Approximate values: calculated results with some random noise added.

Modelling a defect pair of substitutional Se on the As site and substitutional O on the As site (SeAs–OAs) in zinc-blende GaAs with approximate HSE06, one finds that the pairing energy (O_{As}¹⁺ + Se_{As}¹⁺ ⇌ (O_{As}–Se_{As})²⁺, isolated defects minus complex) is -0.15 eV.
The pairing energy (H_{i}¹⁻ + H_{i}¹⁻ ⇌ (H_{i}–H_{i})²⁻, isolated defects minus complex) obtained with approximate HSE06 for a defect pair of H at an interstitial site and H at an interstitial site (H_{i}–H_{i}) in hexagonal La2O3 (P-3m1) is 0.19 eV.
Checked the approximate PBE0 pairing energy (Ge_{Al}¹⁻ + Ti_{Al}¹⁻ ⇌ (Ge_{Al}–Ti_{Al})²⁻, isolated defects minus complex) for Ge on Al's site next to Ti on Al's site in wurtzite AlN (P63mc) and got about 0.8 eV.
Note on a defect pair of substitutional In on the Ga site and substitutional Al on the Ga site (InGa–AlGa) in hexagonal GaN: pairing energy (Fermi level in the middle of the gap, isolated defects minus complex) with approximate HSE06 is 0.07 eV.
Approximate HSE06 pairing energy (B_{C}¹⁻ + V_{C}²⁺ ⇌ (B_{C}–V_{C})¹⁺, isolated defects minus complex) for a B-vacancy complex (VC–BC) in cubic diamond (C): about 2.33 eV.
In the case of Sn on Si's site next to Sn on Si's site in alpha-quartz SiO2 (P3221), the pairing energy (Fermi level in the middle of the gap, isolated defects minus complex) from approximate HSE06 is about 0.01 eV.
The value we adopt for the approximate PBE0 pairing energy (La_{Hf}¹⁺ + Mg_{Hf}¹⁺ ⇌ (La_{Hf}–Mg_{Hf})²⁺, isolated defects minus complex) of a defect pair of substitutional Mg on the Hf site and substitutional La on the Hf site (MgHf–LaHf) in ferroelectric orthorhombic HfO2 (remark: the host may rearrange around La_Hf–Mg_Hf(+2); the host may rearrange around La_Hf(+1); the host may rearrange around Mg_Hf(+1)) is about 0.74 eV.
For a vacancy of Si next to interstitial O in zinc-blende SiGe (F-43m, an ordered alloy) (remark: v_Si–O_i(0) can rearrange into a lower defect), the pairing energy (V_{Si}⁰ + O_{i}⁰ ⇌ (V_{Si}–O_{i})⁰, isolated defects minus complex) at the approximate r2SCAN level of theory is about 1.37 eV.
Approximate HSE06 predicts the pairing energy (Te_{Si}¹⁺ + N_{i}⁰ ⇌ (Te_{Si}–N_{i})¹⁺, isolated defects minus complex) for a defect pair of N at an interstitial site and Te on a lattice site (N_{i}–Te_{Si}) in diamond cubic Si to be 1.77 eV.
Here the pairing energy (In_{Si}¹⁻ + S_{Si}¹⁺ ⇌ (In_{Si}–S_{Si})⁰, isolated defects minus complex) for a defect pair of S on a lattice site and In on a lattice site (SSi–InSi) in c-Si is given by approximate r2SCAN as 1.11 eV.
The approximate r2SCAN prediction for the pairing energy (N_{O}¹⁺ + N_{O}¹⁺ ⇌ (N_{O}–N_{O})²⁺, isolated defects minus complex) of N on O's site next to N on O's site in HfZrO4 (Pc, an ordered alloy) is about 2.85 eV.
Within the approximate r2SCAN approximation, the pairing energy (Y_{Hf}¹⁻ + Y_{Hf}¹⁻ ⇌ (Y_{Hf}–Y_{Hf})²⁻, isolated defects minus complex) for Y on Hf's site next to Y on Hf's site in monoclinic HfO2 (P21/c) takes the value -0.49 eV.
For a defect pair of substitutional Si on the Ga site and substitutional C on the Ga site (SiGa–CGa) in wurtzite GaN (P6_3mc), the pairing energy (Fermi level in the middle of the gap, isolated defects minus complex) at the approximate HSE06 level of theory is 0.26 eV.
The approximate HSE06 pairing energy (Fermi level at the host's own trapped hole's level, isolated defects minus complex) for Ti on Hf's site next to interstitial O in monoclinic HfO2 (P21/c) is about 0.11 eV.
Using approximate HSE06, we find that the pairing energy (Fermi level at the conduction band minimum, isolated defects minus complex) for a defect pair of H at an interstitial site and substitutional Cl on the O site (H_{i}–Cl_{O}) in cubic Cu2O (Pn-3m) (remark: the host may rearrange around Cl_O(-1); the host may rearrange around H_i(-1)) is 1.10 eV.
Result for a defect pair of substitutional Ca on the Al site and substitutional Be on the Al site (CaAl–BeAl) in wurtzite AlN, approximate HSE06 level, pairing energy (Fermi level in the middle of the gap, isolated defects minus complex): about -0.8 eV.
The approximate PBE0 result for the pairing energy (Al_{Si}¹⁻ + Li_{i}¹⁻ ⇌ (Al_{Si}–Li_{i})²⁻, isolated defects minus complex) of a defect pair of Li at an interstitial site and substitutional Al on the Si site (Li_{i}–Al_{Si}) in quartz (SiO2) (P3_221) (remark: some electrons of Al_Si–Li_i(-2) may be the host's own; the host may rearrange around Li_i(-1)) is -0.6 eV.
Note on a defect pair of interstitial C and Sn on a lattice site (C_{i}–Sn_{C}) in cubic C (Fd-3m) (remark: Sn_C–C_i(-1) may not be converged): pairing energy (Sn_{C}⁰ + C_{i}¹⁻ ⇌ (Sn_{C}–C_{i})¹⁻, isolated defects minus complex) with approximate r2SCAN is about 3.05 eV.
